Estimated by a model fitted to DFT

surrogate r²SCAN+rVV10 predicts that Fm-3m Pd(100) on Pmc21 ScAlN2(100) [wurtzite (11-20)] (remark: this method failed a lab check: work of separation) has an interfacial work of separation of 2.4 J m-2.